{"compound": "amorphous As21Hf40Te39", "method": "ML-r²SCAN+rVV10", "remark": "a learned potential made the glass", "material density [g/cc]": 8.7}
{"compound": "amorphous Al90La7Ba3 oxide", "method": "ML-r²SCAN+rVV10", "remark": "a learned potential made the glass", "material density [g/cc]": 3.6}
{"compound": "non-crystalline Si0.91Ta0.09O1.462N0.389", "method": "ML-r²SCAN+rVV10", "remark": "a learned potential made the glass", "material density [g/cc]": 3.0}
{"compound": "non-crystalline Si4Ge5Se53Te38", "method": "ML-r²SCAN+rVV10", "remark": "a learned potential made the glass", "material density [g/cc]": 4.8}
{"compound": "non-crystalline Fe38B29Si18Nb15", "method": "ML-r²SCAN", "remark": "a learned potential made the glass", "material density [g/cc]": 6.6}
{"compound": "non-crystalline 58SnO2-18WO3-16ZnO-8ZrO2 (mol%)", "method": "ML-r²SCAN+rVV10", "remark": "a learned potential made the glass", "material density [g/cc]": 6.4}
{"compound": "amorphous Bi64Mo36 oxide", "method": "ML-r²SCAN+rVV10", "remark": "a learned potential made the glass", "material density [g/cc]": 7.4}
{"compound": "a-Fe80B16P4", "method": "ML-r²SCAN", "remark": "a learned potential made the glass", "material density [g/cc]": 7.3}
{"compound": "non-crystalline Hf0.65Zr0.24Y0.11O1.391N0.37", "method": "ML-r²SCAN+rVV10", "remark": "a learned potential made the glass", "material density [g/cc]": 8.2}
{"compound": "non-crystalline 74SiO2-15.6Y2O3-10.4GeO2 (mol%)", "method": "ML-r²SCAN+rVV10", "remark": "a learned potential made the glass", "material density [g/cc]": 3.3}
{"compound": "a-Zr49Ta45Ni6", "method": "ML-r²SCAN", "remark": "a learned potential made the glass", "material density [g/cc]": 10.6}
{"compound": "non-crystalline 56.1ZrO2-17Ga2O3-26.9CaO (mol%)", "method": "ML-r²SCAN+rVV10", "remark": "a learned potential made the glass", "material density [g/cc]": 4.8}
{"compound": "non-crystalline 83.7SiO2-12.2B2O3-4.1P2O5 (mol%)", "method": "ML-r²SCAN+rVV10", "remark": "a learned potential made the glass", "material density [g/cc]": 2.1}
{"compound": "non-crystalline 44ZnO-19Ga2O3-28.6ZrO2-8.3SnO2 (mol%)", "method": "ML-r²SCAN+rVV10", "remark": "a learned potential made the glass", "material density [g/cc]": 5.5}
{"compound": "non-crystalline Si0.86P0.14O0.828N0.828", "method": "ML-r²SCAN+rVV10", "remark": "a learned potential made the glass", "material density [g/cc]": 2.7}
{"compound": "non-crystalline Co63B21N16", "method": "ML-r²SCAN", "remark": "a learned potential made the glass", "material density [g/cc]": 7.6}